Predictions of a model fitted to DFT for real and hypothetical materials (not calculations).

* amorphous tantalum silicon oxynitride (Ta0.75Si0.25O1.612N0.509): ML-r2SCAN meta-GGA (remark: a learned potential made the glass) predicted Eg (with band tails) 2.6 eV
* amorphous Mg0.55Al0.26Si0.19Ox: ML-r2SCAN meta-GGA (remark: a learned potential made the glass) predicted Eg (with band tails) 3.9 eV
* amorphous scandium silicon aluminum oxynitride (Sc0.62Si0.31Al0.07O1.419N0.158): ML-HSE06 hybrid DFT (remark: a learned potential made the glass) predicted Eg (with band tails) 4.6 eV
* amorphous As–Te–Se (45 at.% As, 9 at.% Te and 46 at.% Se): ML-r²SCAN+D3 (remark: a learned potential made the glass) predicted electronic band gap ignoring tail states 1.5 eV
* amorphous Si81Ti13Sr6 oxynitride with 31% N: ML-HSE06 hybrid DFT (remark: a learned potential made the glass) predicted Eg (with band tails) 3.2 eV
* amorphous silicon titanium oxynitride (Si0.65Ti0.35O1.263N0.491): ML-r2SCAN meta-GGA (remark: a learned potential made the glass) predicted Eg (with band tails) 2.0 eV
* amorphous Al0.5Sr0.35Si0.15Ox: ML-r2SCAN meta-GGA (remark: a learned potential made the glass) predicted Eg (with band tails) 4.0 eV
* amorphous Sr0.38Al0.31Si0.16Ta0.15Ox: ML-HSE06 hybrid DFT (remark: a learned potential made the glass) predicted Eg (with band tails) 5.2 eV
* amorphous Al50As29La21 oxide: ML-r2SCAN meta-GGA (remark: a learned potential made the glass) predicted Eg (with band tails) 3.9 eV
* amorphous silicon yttrium strontium oxynitride (Si0.45Y0.34Sr0.21O0.95N0.447): ML-HSE06 hybrid DFT (remark: a learned potential made the glass) predicted Eg (with band tails) 4.0 eV
* amorphous silicon aluminum strontium oxynitride (Si0.57Al0.38Sr0.05O1.557N0.135): ML-r2SCAN meta-GGA (remark: a learned potential made the glass) predicted Eg (with band tails) 3.9 eV
* amorphous As52Y28Mg20 oxynitride with 7% N: ML-r2SCAN meta-GGA (remark: a learned potential made the glass) predicted Eg (with band tails) 3.4 eV
* amorphous Si41Al36Ta23 oxide: ML-HSE06 hybrid DFT (remark: a learned potential made the glass) predicted Eg (with band tails) 5.0 eV
* amorphous germanium lanthanum aluminum oxynitride (Ge0.74La0.19Al0.07O1.117N0.502): ML-HSE06 hybrid DFT (remark: a learned potential made the glass) predicted Eg (with band tails) 3.8 eV
* amorphous Si–Te–Se–S (5 at.% Si, 7 at.% Te, 73 at.% Se and 15 at.% S): ML-r²SCAN+D3 (remark: a learned potential made the glass) predicted electronic band gap ignoring tail states 1.6 eV
* amorphous Si0.75Sc0.13Al0.08Ta0.04Ox: ML-HSE06 hybrid DFT (remark: a learned potential made the glass) predicted Eg (with band tails) 5.7 eV
* amorphous Ge–As–Sb–Se (26 at.% Ge, 16 at.% As, 6 at.% Sb and 52 at.% Se): ML-HSE06 hybrid DFT (remark: a learned potential made the glass) predicted electronic band gap ignoring tail states 2.0 eV
* amorphous Ge–As–Te–Se–S (14 at.% Ge, 33 at.% As, 22 at.% Te, 11 at.% Se and 20 at.% S): ML-HSE06 hybrid DFT (remark: a learned potential made the glass) predicted electronic band gap ignoring tail states 1.8 eV
* amorphous Si0.48Sr0.29Y0.23Ox: ML-r2SCAN meta-GGA (remark: a learned potential made the glass) predicted Eg (with band tails) 4.4 eV
* amorphous Al40V25La20Si15 oxide: ML-HSE06 hybrid DFT (remark: a learned potential made the glass) predicted Eg (with band tails) 4.5 eV
* amorphous silicon tantalum aluminum oxynitride (Si0.5Ta0.29Al0.21O1.613N0.285): ML-r2SCAN meta-GGA (remark: a learned potential made the glass) predicted Eg (with band tails) 2.9 eV
* amorphous silicon lanthanum scandium oxynitride (Si0.44La0.32Sc0.24O1.188N0.355): ML-r2SCAN meta-GGA (remark: a learned potential made the glass) predicted Eg (with band tails) 3.3 eV
* amorphous Si0.5Al0.39Ti0.11Ox: ML-HSE06 hybrid DFT (remark: a learned potential made the glass) predicted Eg (with band tails) 4.5 eV
* amorphous silicon strontium oxynitride (Si0.52Sr0.48O1.163N0.238): ML-HSE06 hybrid DFT (remark: a learned potential made the glass) predicted Eg (with band tails) 4.2 eV